Formula	Space group	Case	Method	Remark	Result
NbClF2	No. 63	-	ML-r2SCAN meta-GGA	-	electron band mass 4.3 m_e
Pt2SeS3	Pm	Fe on Pt's site, in the growth that favours it most	ML-r2SCAN+rVV10 with HSE06 band edges	further charges may be stable	defect formation energy E^f for a mid-gap Fermi level 0.65 eV
Ba2ThPuO6	No. 203	-	an ML model of an optimally tuned hybrid with spin-orbit coupling	-	estimated VBM–CBM gap 4.05 eV
K2SrSe2O7	No. 139	-	ML-r2SCAN+U	-	estimated VBM–CBM gap 3.27 eV
P213 PdGa(111) on P21/c ZrO2(110)	-	-	ML-r2SCAN+rVV10 with HSE06 band edges	this method failed a lab check	Φ_Bn 1.72 eV
Hg2GeBi4	No. 166	-	ML-r2SCAN+rVV10	-	estimated VBM–CBM gap 0.00 eV
Ca0.6Al0.4O1.2 deposited on InGaSb2	-	-	ML-r2SCAN with hybrid band edges	a learned potential made the glass; this method failed a lab check	barrier height for electrons going from InGaSb2 to Ca0.6Al0.4O1.2 2.86 eV
Y7Ga2Se2	No. 44	Ga vacancy migration, path: the easiest	ML-r2SCAN on a learned potential's paths	-	activation energy for migration 2.20 eV